Estimates, from a fitted model

For each compound: ML-estimated enthalpy of formation [eV per atom]; ML-estimated modulus of compression [gigapascals]; ML-estimated average atomic volume [Å³]
Mo$_2$As$_2$O$_{11}$ -1.68 49 13.0
K$_5$Zr$_2$F$_{13}$ -3.61 30 15.8
NaNbO$_2$F$_2$ -3.01 66 13.0
P21/c K3GaH6 -0.26 15 16.7
Ni$_2$SnO$_4$ -1.56 190 10.8
Zn$_4$MoO$_7$ -1.85 100 12.5
NaTiAlH2O5 -2.49 70 10.3
ZnPbI$_6$ -0.54 12 41
Ta$_2$Al$_5$ -0.31 140 15.9
K2MoSe4 -0.87 15 31
Hf$_{0.95}$H$_{0.05}$N$_{0.94}$ -1.90 270 11.4
CsSnI$_2$Cl -1.22 16 42
Zn$_2$HgO$_5$ -0.82 100 12.6
ZrGe2Ni2 -0.64 150 14.6
Gd$_2$Cu$_2$O$_5$ -2.46 110 13.1
Y$_6$GeS$_{10}$ -2.08 75 22
WMg$_3$ 0.15 68 19.8
KPb$_2$Br$_5$ -1.23 16 31
Cs$_3$Na(MoSe$_4$)$_2$ -0.92 14 34
Na(CuTe)$_2$ -0.41 39 23
Li$_3$O -1.52 46 10.3
TbISe -1.92 24 34
BeAs -0.25 90 14.7
PtCoO$_3$ -0.95 190 10.5